Estimates, from a fitted model

# ML-estimated energy gap [eV]; ML-estimated bulk modulus [gigapascals]; ML-estimated thermal conductivity [W/(cm K)]; ML-estimated high-frequency dielectric constant; ML-estimated characteristic Debye temperature [K]
PbAl₅NaO₉ | 4.73 83 0.0282 3.0 460
MnGaO₃ | 1.83 201 0.065 4.7 550
Al₀.₉₅Ga₀.₀₅As₀.₅Sb₀.₅ | 1.64 66 0.123 9 330
ZrSr₄N₄ | 1.67 78 0.0224 5.4 330
Ba₀.₉Sr₀.₁O | 4.16 75 0.0129 3.8 290
Ga₂YbO₄ | 3.57 165 0.058 3.7 470
RbTa₀.₆As₂.₄Se₂O₁₂ (P3̄m1) | 4.06 32.7 0.0180 3.3 300
SnS0.7O0.3 | 1.18 31.9 0.0127 11 230
Cs₁.₈Tl₀.₂TeI₆ | 1.48 13.1 0.00401 6.0 100
Mg₀.₉₂Zn₀.₀₈O | 7.02 161 0.117 3.1 870
AuFe₂KO₅ | 1.60 97 0.0326 4.9 340
CuBr₂O₆ | 2.82 23.2 0.0211 3.5 240
LiAl₀.₁₆Ga₀.₈₄Se₂ | 3.27 42.8 0.0351 5.1 260
SmBSb₂S₈ | 1.94 30.0 0.0106 6.6 220
Cs₂SnI₅.₅₆Br₀.₄₄ (Fm3̄m) | 1.25 10.8 0.00378 4.7 100
Tl2H8O7 | 3.53 40.1 0.0199 3.3 270
Al₂BaS₄ | 5.01 37.6 0.0195 4.2 290
TlSmTe₂ | 0.91 31.2 0.0092 10 150
Tb13Re3CSe4O25 | 1.51 126 0.0161 4.7 350
FeSr₃N₃ | 0.60 70 0.0222 9 320
Hf0.97Ba0.03O2 | 5.78 193 0.070 4.4 470
Co₂K₇O₆ | 0.99 36.1 0.0171 3.1 260
LaYbTe3 | 0.74 49.5 0.0082 11 170
Y₃KO₅ | 5.46 108 0.0317 3.5 450
La₀.₇Bi₁.₃S₃ | 1.11 51 0.0071 11 230
Zn₀.₈Hg₀.₂InAlSe₄ | 2.34 41.5 0.0152 6.3 230
Sc₂HgS₁.₈₄Se₂.₁₆ (Fd3̄m) | 1.24 74 0.0149 7.6 220
NiLa₂Te₂O₁₀ | 3.28 128 0.0247 4.0 410
Ta₁₄.₉₈Ba₁.₈₈Sb₀.₀₂O₃₂ | 0.24 152 0.0259 8 400
Gd₆VNa₃O₁₃ | 3.62 108 0.0158 4.0 390
Cd₄Ge₅Bi₄Te₈Se₈ | 0.73 33.0 0.00457 14 160
Fe₃MgF₁₀ | 3.42 62 0.0371 2.3 460